## ZnMn₈Zr₃ (P2/m)
ML-r²SCAN results
universal anisotropy index: 0.129

## CuScSeS (P3m1)
ML-r²SCAN results
largest longitudinal g: 27 mV m/N